1. FeZr6Sb2 [#189], (10-10) surface: ML-r²SCAN+rVV10 E_surf 1.64 J m-2
2. Ba4RhCu [P2/m], (111) surface: ML-r²SCAN+rVV10 E_surf 0.38 J m-2
3. Ni4CsGe3 [#123]: ML-r²SCAN+rVV10 estimated energy gap 0.00 eV
4. Fe2P3 [Cmcm], (110) surface: ML-r2SCAN E_surf 1.37 J m-2
5. LaCsO2 [R-3m]: ML-r²SCAN, quasi-harmonic to first order mean linear thermal expansion coefficient at room temperature from r2SCAN 13.9 ppm/K
6. SiC [#160], substitutional Mo impurity at the Si site (MoSi): an ML model of the study of a defect (r²SCAN, against HSE06's band edges) (remark: further charges may be stable) defect formation energy E_f (E_F at midgap, most favorable chemical potentials) 3.73 eV
7. amorphous Si-Mg-Al-La-O (cation ratio Si:Mg:Al:La = 69:18:8:5): an ML model of a learned potential density 2.59 g/cm3
8. indium in aluminum at 800 K: ML-r2SCAN grain-boundary segregation free energy ΔG_seg -0.50 eV
9. Sn8ZnSr7O24 [#115]: ML-r2SCAN static dielectric constant 19.7
10. Sr4Li2Zn2Mo2O13 [P4mm]: ML-r²SCAN+U effective mass of holes 1.40 m0
11. CdAuAgLa2 [#65], (110) surface: ML-r2SCAN WF 3.20 eV
12. Cs4CaU3O12 [I-4]: ML-r2SCAN estimated energy gap 2.26 eV
13. Ti3Ru2Au2 [I4/mmm]: ML-r2SCAN shear modulus 72 GPa
14. I-42d CuGaTe2(110) on a C2/c NdNbO4(010) substrate: ML-r²SCAN+rVV10 with HSE06 band edges (remark: 4f levels left out) band offset VBM(CuGaTe2) − VBM(NdNbO4) 3.68 eV
15. amorphous Si72Te28: ML-r²SCAN+rVV10 (remark: a learned potential made the glass) formation energy per atom 0.13 eV atom⁻¹
16. RuGe20Ag2 [#164]: ML-r²SCANh E_form 0.07 eV atom⁻¹
17. Er5Si3 contact on GaSb(110): ML-r2SCAN specific interfacial energy -0.32 J m-2
18. MnBi2SbO6 [#14], substitutional H impurity at the O site (HO): ML-r²SCAN with HSE06 band edges (remark: further charges may be stable) acceptor ionization energy (0/−) 1.76 eV
19. Rh2Si2Se [P-1], (101) surface: ML-r²SCAN+rVV10 WF 4.93 eV
20. Ni2Ga3 on AlGaN2(000-1): ML-r2SCAN specific interfacial energy 2.01 J m-2
21. graphite contact to ML α-In2Se3 (tetrahedral In down): ML-r²SCAN+rVV10 unrelaxed separation energy per unit area 0.27 J m-2
22. amorphous cobalt-aluminum-boron (45 at.% Co, 42 at.% Al and 13 at.% B): ML-r2SCAN (remark: a learned potential made the glass; the modulus is about 15% above a fully relaxed glass's) Young's modulus 165 GPa
23. ZnTiO3 [R3c], (11-20) surface: ML-r2SCAN ionization potential (IP) 6.98 eV
24. Cd3AlP3 [Pnma], Cd on Al's site: ML-HSE06 (remark: further charges may be stable) (+/0) level relative to the valence band maximum 0.08 eV
25. Ra2N [R-3m], (0001) surface: ML-r2SCAN WF 2.84 eV
26. Ta4Zn5O15 [#215]: ML-r2SCAN shear modulus 66 GPa
27. Zn3CaRb4F12 [#229]: ML-r2SCAN (remark: without LO-TO splitting) highest phonon wavenumber at q = 0 (without LO–TO splitting) 488 1/cm
28. amorphous Al45O30.3N24.8: ML-r²SCAN+rVV10 (remark: a learned potential made the glass) formation energy per atom -2.31 eV atom⁻¹
29. corundum-type Rh2O3, migration of the Rh vacancy, ion charge: 3, path: the easiest: ML-HSE06 on a learned potential's paths E_m 2.44 eV
30. PdTi3N [#74]: ML-r2SCAN room-temperature resistivity 51 micro-ohm cm
31. HgAl2O4 [Fd-3m]: ML-r2SCAN static dielectric constant 13.4
32. Ge/CdSe interface, strained to Ge (001): ML-HSE06+SOC (remark: this method failed a lab check) band offset CBM(CdSe) − CBM(Ge) -0.51 eV